# Estimates from a network trained on simulations

crystal & space group & system & method & remark & result \\
\hline
film of TiP on Si(111), with Mo segregated at the interface & - & - & ML-r²SCAN & - & energy per unit interface area 1.1 J/m² \\
Li3Sc(PO4)2 & C2/m & - & ML-r²SCAN & - & predicted bandgap 4.8 eV \\
In0.4375Al0.3125Ga0.25As0.4375P0.5625/ZnxMg1−xS (x = 0.0625) heterostructure, coherently strained to (001)-oriented GaAs & - & - & ML-HSE06 + spin-orbit coupling & this method failed a lab check & hole barrier from In0.4375Al0.3125Ga0.25As0.4375P0.5625 into Zn0.0625Mg0.9375S 2.2 eV \\
C13H12S2 & P2_12_12, no. 18 & - & ML-r²SCAN+rVV10 & - & E_form 0.0 eV per atom \\
NbO2(100) [I4_1/a]/MgF2(101) [P4_2/mnm] & - & - & ML-r²SCAN+rVV10 with HSE06 band edges & - & hole barrier from NbO2 into MgF2 5.7 eV \\
S5As2Te2 (01-12) & P-3m1, no. 164 & - & ML-r²SCAN+rVV10 & - & surface energy σ 0.2 J/m² \\
SnGa2Ti2BaO9 (100) & P2_1, no. 4 & - & ML-r²SCAN & - & surface energy σ 0.7 J/m² \\
film of Ca2N on GaSb(110) & - & - & ML-r²SCAN with HSE06 band edges & this method failed a lab check & Φ_Bn 0.3 eV \\
Ga2PdSr (110) & Cmcm, no. 63 & - & ML-r²SCAN & - & surface energy σ 0.8 J/m² \\
film of Sb on H-terminated diamond(001) & - & - & ML-r²SCAN with HSE06 band edges & this method failed a lab check & Φ_Bn 4.9 eV \\
GaAs1−xSbx (x = 0.0625)/In0.3125Al0.6875As0.375P0.625 heterostructure, coherently strained to (001)-oriented AlAs & - & - & ML-HSE06 + spin-orbit coupling & this method failed a lab check & electron barrier from GaAs0.9375Sb0.0625 into In0.3125Al0.6875As0.375P0.625 0.2 eV \\
amorphous Ti64Ta25Nb11 oxide & - & - & ML-r²SCAN & a learned potential made the glass & low-frequency dielectric constant 27 \\
Al0.1875Ga0.8125As0.75P0.25/In0.0625Ga0.9375As on GaAs(001) & - & - & ML-HSE06 + spin-orbit coupling & this method failed a lab check & electron barrier from Al0.1875Ga0.8125As0.75P0.25 into In0.0625Ga0.9375As -0.3 eV \\
Mo2Zn3Al2MnBaO12 & R3c, no. 161 & calculated at 300 K & ML-r²SCAN & - & lattice thermal conductivity without isotope scattering 5 W m-1 K-1 \\
In0.25Ga0.75As0.125Sb0.875/AlSb heterostructure, coherently strained to (001)-oriented In0.625Al0.375As & - & - & ML-HSE06 + spin-orbit coupling & this method failed a lab check & electron barrier from In0.25Ga0.75As0.125Sb0.875 into AlSb 0.3 eV \\
Pd3Se8 (10-11) & R-3, no. 148 & - & ML-r²SCAN & - & r²SCAN adsorption energy of H2O -0.2 eV \\
RbDyO2(0001) [R-3m]/AgAlO2(11-20) [P6_3/mmc] & - & - & ML-r²SCAN+rVV10 with HSE06 band edges & 4f levels left out & hole barrier from RbDyO2 into AgAlO2 1.9 eV \\
Pt7MnN16 & R-3, no. 148 & - & ML-r²SCAN & - & predicted bandgap 0.4 eV \\
Y6Cu2Pt2S3 & P-3m1 & (01-11) surface & ML-r²SCAN+D4 & - & surface energy σ 1.0 J/m² \\
Mg4Ti15ReN20 & P2/m & neutral N vacancy, N-rich & ML-r²SCAN & - & defect formation energy 0.5 eV \\
a-Ta0.65Y0.35O2.15 & - & - & ML-r²SCAN+rVV10 & a learned potential made the glass & density 7.2 g cm⁻³ \\
InxGa1−xAs (x = 0.375)/InxAl1−xP (x = 0.875) heterostructure, coherently strained to (001)-oriented GaAs & - & - & ML-HSE06 + spin-orbit coupling & this method failed a lab check & electron barrier from In0.375Ga0.625As into In0.875Al0.125P 0.4 eV \\
RaTl4Se7 (100) & Pc, no. 7 & - & ML-r²SCAN & - & surface energy σ 0.2 J/m² \\
CdErCsTe3 & R3m, no. 160 & - & ML-r²SCAN+rVV10 & - & average electron effective mass 0.5 m0 \\